All values below are estimates from a machine-learned model of what the named method would give, not calculations or measurements. Some random noise has been added.

System: an overlayer of Ag(111) on rock salt-type TaN(001) with S at an areal density of 2.8 nm^-2 at the buried interface (remark: not checked against measurements); functional: surrogate r2SCAN; relaxed separation work (lower of the values for leaving the impurity on the film or on the substrate): 1.0 J/m2.
For the Pt(111)-on-LiCl(110) (rock salt structure) interface carrying B at 4.1 atoms per nm² (remark: this method failed a lab check: a work of adhesion's change between two substrates), we find the surrogate r2SCAN+rVV10 relaxed separation work (lower of the values for leaving the impurity on the film or on the substrate) to be about 0.78 J/m².
Density functional theory with surrogate HSE06 puts the pair binding energy (neutral charge states, negative if unbound) for the Cl-on-Ge substitution in the first coordination shell of Pd at an interstitial site in Ge (Fd-3m) at 1.7 eV.
Note that the surrogate r2SCAN relaxed work of separation (impurity left on the energetically preferred surface) for the Au(001)/CaWO4(001) (scheelite structure) junction incorporating 3.7 S atoms per square nanometre (remark: not checked against measurements) is 0.0 J/m2.
Property: defect-defect binding energy; system: a complex of a single Nb atom replacing Ge and Ca substituting for Ge at nearest-neighbour separation in SiGe (remark: all defects neutral); surrogate HSE06 value: 2.1 eV.
Within surrogate r2SCAN, the relaxed adhesion energy (work per area to split the interface, minimized over which surface keeps the impurity) for the interface between Bi(0001) and MnP-type NiSi(011) containing 3/4 ML of F (remark: not checked against measurements) comes to 0.1 J/m2.
With the surrogate r2SCAN functional, the segregation energy for an extra Ta atom between lattice sites at the interface of Ge(110) with an overlayer of VSi2 (CrSi2 type) (remark: an idealized interface) works out to about -4.0 eV.
As for the nearest-neighbour configuration of Zr on the Ge sublattice and Sr on a host lattice site in germanium, the binding energy (neutral pair relative to its separate neutral parts, positive if bound) with surrogate HSE06 comes out at 2.0 eV.
Our surrogate r2SCAN+rVV10 estimate of the relaxed separation work for MnP-type NiGe(011) coated with Au(001), with 3.7 C atoms per square nanometre at the boundary (remark: this method has passed no lab check, and failed one on pairs that react) is about 2.3 J/m2.
Surrogate HSE06 puts the incremental interstitial binding energy for germanium containing one Al atom in an interstitial position attached to a vacancy decorated with three N on adjacent substitutional sites (remark: all defects neutral) at 4.0 eV.
With the surrogate HSE06 functional, the neutral complex binding energy for the Mn interstitial directly beside P on the F sublattice in fluorite CaF2 works out to about 5.5 eV.
Our surrogate r2SCAN estimate of the segregation energy (best interface site versus semiconductor bulk, negative values favour pile-up) for substitutional In on the Si site at the Sr5Si3 (relaxed from COD 8101453)/SiGe(001) interface (remark: an idealized interface) is -0.4 eV.
